# Surrogate-model predictions

## NAuOSe (P4/nmm, no. 129)
ML-r2SCAN+SOC results
spin splitting Δ_CB: 0.0 meV

## PbTl2IBrCl2 (I4mm, no. 107)
ML-r2SCAN+SOC results
spin splitting Δ_CB: 11.8 meV

## BaUThS6 (P-31c)
ML-r2SCAN+SOC results
spin splitting Δ_CB: 0.0 meV

## Li4OF2 (I4/mmm, no. 139)
ML-r2SCAN+SOC results
spin splitting Δ_CB: 0.0 meV